Machine-learning estimates, not calculations

When the cubic Rh(111)/hexagonal SrAg5(11-21) interface is calculated with ML-estimated r2SCAN+rVV10, the ideal work of separation (W_sep) is 2.8 J/m^2.

When the hexagonal NbN(10-10)/trigonal SrZn2As2(10-11) interface is calculated with ML-estimated r2SCAN+rVV10 (remark: this method failed a lab check: work of separation), the ideal work of separation (W_sep) is 0.8 J/m^2.

When the rhombohedral PdCoO2(01-12)/tetragonal Sr2ZnN2(110) interface is calculated with ML-estimated r2SCAN+rVV10 (remark: this method failed a lab check: work of separation), the ideal work of separation (W_sep) is 1.4 J/m^2.

We ran ML-estimated r2SCAN+rVV10 on the cubic Na(110)/rhombohedral CuRhO2(10-14) interface (remark: this method failed a lab check: work of separation) and found that its ideal work of separation (W_sep) is 2.8 J/m^2.